Rb2CoF6 (Fm-3m) by ML-r2SCAN+U and HSE06 -> static ε_r 4.42
ZnN₂ (P4₃2₁2), Zn vacancy hopping, ion charge: 2, path: the easiest by ML-HSE06 on a learned potential's paths -> migration barrier 0.96 eV
La10MnSb5 (I422), (110) surface by ML-r2SCAN -> surface energy γ 0.84 J/m²
Ba2MgGa3 (Imm2) by ML-r2SCAN -> Drude plasma energy ħΩ_p 2.63 eV